## double-layer VOF3
ML-r²SCAN+rVV10 results
remark: this method failed a lab check
interlayer separation energy: 0.230 J/m^2